Estimates for ideal, clean interfaces

surrogate r²SCAN+rVV10 gives ScSi(010) [Cmcm] covered by HoHg(110) [Pm-3m] a work of separation of 1.9 J m⁻².